Surrogate-model predictions

ML-estimated r2SCAN+rVV10 run on Pnma Ca2Si(001) on Pnma ThS2(011) finished: work of separation (WoS) = 1.37 J m⁻²
ML-estimated r2SCAN+rVV10 run on P63mc PbI2(0001) [4H polytype] on I4/m CsAgO(100) finished: work of separation (WoS) = 0.16 J m⁻²
ML-estimated r2SCAN+rVV10 run on VTc(111)/ZrGe2(021) finished: work of separation (WoS) = 3.68 J m⁻²
ML-estimated r2SCAN+rVV10 run on MgF2(110)–Zn(0001) interface (remark: this method failed a lab check: a work of adhesion's change between two substrates) finished: interfacial cleavage energy = 0.34 J m⁻²
ML-estimated r2SCAN+rVV10 run on Pm-3m LiTl(110) on P6/mmm VB2(10-11) finished: work of separation (WoS) = 1.79 J m⁻²
ML-estimated r2SCAN+rVV10 run on YAg(100)/HoTl(100) finished: work of separation (WoS) = 2.8 J m⁻²
ML-estimated r2SCAN+rVV10 run on ScPt(110)/MoSe2(0001) (remark: this method failed a lab check: work of separation) finished: work of separation (WoS) = 0.89 J m⁻²
ML-estimated r2SCAN+rVV10 run on Sb2S3(101)/Si(110) finished: work of separation (WoS) = 1.31 J m⁻²
ML-estimated r2SCAN+rVV10 run on K2S(111)/Ga4GeO8(20-1) finished: work of separation (WoS) = 0.49 J m⁻²
ML-estimated r2SCAN+rVV10 run on P63/mmc Zr2InN(0001) on Im-3m Nb(110) finished: work of separation (WoS) = 4.02 J m⁻²
ML-estimated r2SCAN+rVV10 run on TlBiTe2(10-14)/SnSe(010) [Cmcm] finished: work of separation (WoS) = 0.44 J m⁻²
ML-estimated r2SCAN+rVV10 run on Li2CO3(001)–In(101) interface (remark: this method failed a lab check: a work of adhesion's change between two substrates) finished: interfacial cleavage energy = 0.35 J m⁻²
ML-estimated r2SCAN+rVV10 run on CaTiO3(001)–Pt3Sn(111) interface (remark: this method failed a lab check: a work of adhesion's change between two substrates) finished: interfacial cleavage energy = 0.95 J m⁻²
ML-estimated r2SCAN+rVV10 run on LaRu2(100)/HfSiS(001) finished: work of separation (WoS) = 1.77 J m⁻²
ML-estimated r2SCAN+rVV10 run on I4/mmm Pa(110) on F-43m SiC(111)A (remark: this method failed a lab check: work of separation) finished: work of separation (WoS) = 5.16 J m⁻²
ML-estimated r2SCAN+rVV10 run on TaS2(0001)/CuBr(110) (remark: this method failed a lab check: work of separation) finished: work of separation (WoS) = 0.53 J m⁻²